Machine-learning estimates, not calculations

At the estimated r2SCAN+rVV10 level, a hexagonal tungsten disulfide (0001)/rhombohedral bismuth selenide (0001) stack shows an interface separation energy of 0.27 J/m².
According to estimated r2SCAN+rVV10, a cubic MgAu(111)/hexagonal rhenium(0001) stack has an interface separation energy of 2.76 J/m².
At the estimated r2SCAN+rVV10 level, a fcc gold(111)/orthorhombic dinickel germanide (001) stack shows an interface separation energy of 2.78 J/m².
According to estimated r2SCAN+rVV10, Im-3m V(111) on P-3m1 La2O2Se(0001) (remark: this method failed a lab check: work of separation) has an interface separation energy of 2.84 J/m².
At the estimated r2SCAN+rVV10 level, the copper(111)–B-ended aluminum diboride (0001) (aluminium diboride structure) interface (remark: this method has passed no lab check, and failed one on pairs that react) shows a work of interfacial separation per unit area of 3.16 J/m².
At the estimated r2SCAN+rVV10 level, a titanium disilicide (021) (Cmcm)/fcc cobalt(100) stack shows an interface separation energy of 4.24 J/m².
According to estimated r2SCAN+rVV10, a tetragonal lanthanum copper oxysulfide (102)/cubic cadmium sulfide (110) stack has an interface separation energy of 0.82 J/m².
At the estimated r2SCAN+rVV10 level, a matlockite-type lead fluorobromide (001)/tetragonal yttrium phosphate (110) stack shows an interface separation energy of 0.32 J/m².
According to estimated r2SCAN+rVV10, a hexagonal molybdenum mononitride (11-20)/hexagonal molybdenum disulfide (0001) stack (remark: this method failed a lab check: work of separation) has an interface separation energy of 1.4 J/m².
At the estimated r2SCAN+rVV10 level, a marcasite-type osmium diantimonide (101)/trigonal MgAl2C2(10-11) stack shows an interface separation energy of 1.31 J/m².
According to estimated r2SCAN+rVV10, a fcc palladium(100)/rhombohedral KPrS2(0001) stack (remark: this method failed a lab check: work of separation) has an interface separation energy of 0.56 J/m².
According to estimated r2SCAN+rVV10, P63/mmc La(0001) on Fm-3m Ir(111) has an interface separation energy of 4.43 J/m².